Properties predicted by machine learning (not calculations):

Q: What does ML-r²SCAN+rVV10 give for RuBr2Cl2 in Cmmm (at 300 K)?
A: The lattice contribution to thermal conductivity in the isotopically pure limit is 3.23 W m-1 K-1.

Task: estimate the ML-HSE result for Mg on Al's site in In3AlSb4 in P-43m (remark: further charges may be stable).
Answer: acceptor level (-1/0) above E$_{v}$ 0.04 eV

Task: estimate the ML-r²SCAN with hybrid band edges result for amorphous Ga1O1.29N0.14 on InAlAs2 (remark: a learned potential made the glass; this method failed a lab check).
Answer: conduction-band offset ΔE$_{c}$ (Ga$_{1}$O$_{1.29}$N$_{0.14}$ minus InAlAs$_{2}$) -0.40 eV

Q: What does ML-r²SCAN give for a neutral vacancy on the Ho sublattice (V$_{Ho}$) in HoIrHf in P$\bar{6}$2m (Ho-rich limit)?
A: The energy of formation is 3.00 eV.

Q: What does ML-GGA-PBEsol give for the Ca$_{6}$Hf$_{3}$Cu$_{4}$Pd$_{5}$(1 1 0) surface in Immm?
A: The surface energy is 1.02 J/m².

Task: estimate the ML-r²SCAN result for Ba$_{4}$Ca$_{6}$Sm$_{5}$Rh$_{5}$ in I4/mmm.
Answer: shear modulus G 11.9 GPa

Task: estimate the ML-HSE result for Li$_{4}$Ti$_{5}$O$_{12}$ in P$\bar{3}$.
Answer: estimated bandgap energy 4.35 eV

Q: What does ML-r²SCAN+rVV10 give for a two-layer FeI$_{2}$ slab (remark: this method failed a lab check)?
A: The ideal work of separation is 0.216 J/m².

Q: What does ML-r²SCAN give for Hf$_{3}$Ti$_{12}$CoGe$_{8}$Pd$_{24}$ in P1?
A: The bulk resistivity at room temperature is 124 μΩ-cm.

Task: estimate the ML-HSE result for FrCl in P21212.
Answer: estimated bandgap energy 5.57 eV

Q: What does ML-r²SCAN+rVV10 with HSE06 band edges give for cubic Rb$_{2}$O(110) grown on hexagonal MoSe$_{2}$(0001)?
A: The valence band discontinuity ΔE$_{v}$ (positive if higher in Rb$_{2}$O) is 0.48 eV.

Task: estimate the ML-HSE result for Pb4Mn3GeO12 in R3m (remark: without LO-TO splitting).
Answer: highest Γ-point phonon frequency 751 cm^-1

Q: What does ML-r²SCAN give for the Cs$_{2}$PbCr$_{2}$O$_{8}$(11$\bar{2}$3) surface in R$\bar{3}$m (from the bulk band edges)?
A: The valence band maximum below the vacuum level is 6.17 eV.

Q: What does ML-r²SCAN+rVV10 give for monolayer WSi2N4 on RuO2(110)?
A: The unrelaxed W$_{sep}$ is 0.41 J/m².

Task: estimate the ML model of a dielectric-dependent hybrid + SOC result for KNbO$_{3}$/Ba$_{0.5}$Ca$_{0.5}$Zr$_{0.25}$Hf$_{0.75}$O$_{3}$ on NdScO$_{3}$(001) (remark: this method failed a lab check).
Answer: valence band discontinuity ΔE$_{v}$ (positive if higher in KNbO$_{3}$) 0.52 eV

Task: estimate the ML-r²SCAN with HSE06 band edges result for TaAl$_{2}$ on a Si(001) substrate, with segregated Al (remark: this method failed a lab check).
Answer: n-SBH 0.44 eV

Task: estimate the ML-r²SCAN result for ZnGaPS in R3m.
Answer: r2SCAN-calculated ε$_{inf}$ 7.18

Q: What does ML-r²SCAN give for Sn3Zr on amorphous HfO2 with 4.5 O/nm² between them (remark: a learned potential made the glass; this method failed a lab check)?
A: The effective workfunction Φ$_{eff}$ is 4.20 eV.

Task: estimate the ML-r²SCAN+rVV10 result for 1L TiS$_{3}$ in contact with NiSi$_{2}$(111).
Answer: unrelaxed W$_{sep}$ 0.62 J/m²

Task: estimate the ML-r²SCAN+rVV10 result for Pb(111) on top of TiAl-terminated Ti$_{3}$AlC(001) (antiperovskite type) (remark: this method failed a lab check).
Answer: work of separation W$_{sep}$ 1.62 J/m²

Task: estimate the ML-r²SCAN result for Ag8GeS6 in Pna21.
Answer: hole effective mass m$_{h}$* 2.25 mₑ

Task: estimate the ML-r²SCAN with hybrid band edges result for the InYO$_{3}$–4H-SiC interface (remark: a learned potential made the glass; this method failed a lab check).
Answer: conduction-band offset ΔE$_{c}$ (InYO$_{3}$ minus 4H-SiC) -1.50 eV

Q: What does ML-r²SCAN+rVV10 give for Ti$_{2}$Cd$_{3}$SiTe$_{9}$ in P$\bar{1}$?
A: The shear modulus G is 13.1 GPa.

Task: estimate the ML-r²SCAN+rVV10 result for the cubic Ba$_{2}$MgWO$_{6}$(111)/trigonal TiTe$_{2}$(0001) interface (remark: this method failed a lab check).
Answer: work of separation W$_{sep}$ 0.45 J/m²

Q: What does ML-HSE06 on a learned potential's paths give for Mg migration by the vacancy mechanism in MgV2O6 in C2/m (charge: 2, path: the easiest)?
A: The diffusion energy barrier is 0.97 eV.

Task: estimate the ML-r²SCAN result for K2TiW3O12 in R-3m (remark: without LO-TO splitting).
Answer: highest Γ-point phonon frequency 988 cm^-1

Task: estimate the ML-r²SCAN+rVV10 result for the cubic MgS(100)/chalcopyrite CuBS$_{2}$(101) interface (remark: this method failed a lab check).
Answer: work of separation W$_{sep}$ 0.67 J/m²

Q: What does ML-r²SCAN give for MgO$_{2}$ (magnesium peroxide) in I4/mcm?
A: The K$_{0}$ is 154 GPa.

Q: What does ML-HSE give for the (021) surface of ZrO2 in Pbca (from the bulk band edges)?
A: The valence band maximum below the vacuum level is 7.88 eV.

Task: estimate the ML-r²SCAN+rVV10 result for (Al$_{0.6}$Sc$_{0.4}$)$_{2}$O$_{3}$ glass (remark: a learned potential made the glass).
Answer: mass per unit volume 3.42 g/cm³

Task: estimate the ML-r²SCAN result for (Dy,Ge)O$_{x}$-inserted amorphous SiO$_{2}$/HfO$_{2}$ (inserted cations: 75% Dy, 25% Ge) (remark: a learned potential made the glass; this method failed a lab check; the HfO2 is largely crystalline).
Answer: V$_{t}$ shift -0.312 V

Task: estimate the ML-r²SCAN with HSE06 band edges result for YIn$_{3}$ on an InGaAs$_{2}$(001) substrate (remark: this method failed a lab check).
Answer: n-SBH -0.41 eV